Estimates for ideal, clean interfaces

crystal	method	work of separation [J/m²]
Pm-3m LaAlO3(100) on P4/nmm BiOF(001)	estimated r2SCAN+rVV10	1.8